formula & space group & theory & result \\
\hline
Ni5SnS & P4/mmm & ML-r²SCAN & Drude plasma energy ħΩ_p 3.50 eV \\
Sc4ZnAl12 & Im-3m & ML-r²SCAN & Drude plasma energy ħΩ_p 3.80 eV \\
Mn$_{3}$ScSi & Cmcm & ML-r²SCAN & Drude plasma energy ħΩ_p 2.01 eV \\
Ga3PtSi4 & P21/m & ML-r2SCAN, from the Fermi surface & directionally averaged Drude plasma energy 3.88 eV \\
Ca2NiCuAl4 & Amm2 & ML-r²SCAN & Drude plasma energy ħΩ_p 4.50 eV \\
AlBa$_{2}$Ge$_{2}$Ni$_{3}$ & P3m1 & ML-r²SCAN & Drude plasma energy ħΩ_p 4.24 eV \\
BiIn$_{3}$Se$_{2}$Y$_{6}$ & C2/m & ML-r2SCAN+rVV10 & Drude plasma energy ħΩ_p 2.58 eV \\
Al$_{7}$SnZn$_{4}$ & P3m1 & ML-r²SCAN & intraband plasma energy at the r2SCAN level 8.93 eV \\